Estimates, from a fitted model

For each compound: ML-estimated compression modulus [GPa]; ML-estimated highest zone-centre phonon frequency [cm⁻¹]; ML-estimated linear thermal expansion coefficient [10⁻⁶/K]
LiNdO2 | 108 550 14.9
NaBr0.1Cl0.9 | 24.7 190 40.5
ditellurium chloride | 22.5 220 27.3
Mn6Co3H6W5O27 | 101 1700 10.6
BaAs | 35.8 210 15.9
Cs2Ce7 | 9.5 140 20.9
CeIr4Si12 | 166 470 7.7
EuV2 | 64 250 11.0
Ce12Fe3Mg3Sn2 | 42.5 240 13.8
CrSrS4 | 42.4 490 13.8
Sn0.9B0.1O2 | 205 950 4.7
Al2BaBi2O7 | 64 890 6.3
Cr1.9992Ba0.0408Se3 | 63 280 10.9
Be0.97Cd0.03Te | 64 510 7.7
PtZrO4 | 235 770 4.2
Mg0.32Ni0.68O | 178 530 11.2
Ga4Bi2S9 | 32.8 410 11.7
GaH | 23.9 2000 21.0
MgSnP2 | 63 370 4.6
CaCd(CO3)2 | 90 1400 13.0
Mn4Sb2S9 | 41.1 350 14.3
CaTm4Al8 (I4/mmm) | 80 330 14.4
CeTiO4 (I4_1/amd) | 185 690 7.5
CaNd2CuO5 | 130 640 10.6
Li2Mg(SiO3)2 | 92 1100 9.6
Sn0.94Ge0.06Mo6S8 | 82 430 12.5
K0.9Na1.1MgC2O6 | 57 1400 21.1
KHCl2 | 15.1 1300 38.9
Be3Bi2 | 60 510 15.5
Ba4Sb3Br7O5 | 28.7 590 20.3
Cr1.16In0.05Te2 | 41.7 230 11.7
KEr4InSi4O16 | 135 1000 6.6